Machine-learning estimates, not calculations

## cubic FeNi₃(100)/orthorhombic Ag₂SiO₃(001)
estimated r2SCAN+rVV10 results
remark: this method failed a lab check: work of separation
W_sep: 1.9 J/m²

## CsCl-type NdZn(100)/bcc Cs(110)
estimated r2SCAN+rVV10 results
W_sep: 0.63 J/m²

## chalcopyrite-type CuPN₂(101)/zinc-blende AlSb(100)
estimated r2SCAN+rVV10 results
W_sep: 2.34 J/m²

## fcc Co(100)/tetragonal FeNi(001)
estimated r2SCAN+rVV10 results
W_sep: 6.64 J/m²

## tetragonal Sn(100)/orthorhombic Sr₃P₄(110)
estimated r2SCAN+rVV10 results
remark: this method failed a lab check: work of separation
W_sep: 0.76 J/m²

## tetragonal Ir₃Si(101)/trigonal SrSb₂O₆(11-20)
estimated r2SCAN+rVV10 results
remark: this method failed a lab check: work of separation
W_sep: 2.34 J/m²

## orthorhombic HfSi₂(010)/orthorhombic Ca₃VN₃(100)
estimated r2SCAN+rVV10 results
remark: this method failed a lab check: work of separation
W_sep: 1.9 J/m²

## orthorhombic Nb₂C(100)/chalcopyrite MgGeP₂(110)
estimated r2SCAN+rVV10 results
remark: this method failed a lab check: work of separation
W_sep: 2.63 J/m²

## I4/mcm Nb5Ge3(110) on Fm-3m LaH2(110)
estimated r2SCAN+rVV10 results
W_sep: 1.82 J/m²

## fcc Co(110)/cubic ScNiBi(110)
estimated r2SCAN+rVV10 results
remark: this method failed a lab check: work of separation
W_sep: 2.86 J/m²

## hexagonal Sr(10-11)/tetragonal CuAl₂(110)
estimated r2SCAN+rVV10 results
W_sep: 1.8 J/m²

## rock-salt GdSb(100)/β′-NbRu(110)
estimated r2SCAN+rVV10 results
W_sep: 2.79 J/m²